Task: estimate the ML-r2SCAN shifted to the HSE06 gap result for Cd2GdRuO6 [P2_1/c, monoclinic].
Answer: predicted onset above band gap 0.257 eV